Estimated by a model fitted to DFT

compound & theory & remark & work of separation [J m⁻²] \\
\hline
hcp Tl(0001) grown on rhombohedral CsGeI$_{3}$(11$\bar{2}$0) & estimated r²SCAN+rVV10 & this method failed a lab check: work of separation & 0.25 \\